Machine-learning estimates for real and hypothetical materials (not simulated directly).

CdInAsS (R3m) / ML-r²SCAN / shear modulus 24 GPa
non-crystalline Si0.78Sr0.14B0.08O1.213N0.404 / ML-r2SCAN+rVV10 (remark: a learned potential made the glass) / Young's modulus 85 GPa
RhO2/diamond(001) stack / ML-r2SCAN with HSE06 band edges (remark: this method failed a lab check) / electron barrier 3.8 eV
monolayer arsenene on IrO2(110) / ML-r2SCAN+rVV10 / unrelaxed work of separation 2.1 J/m²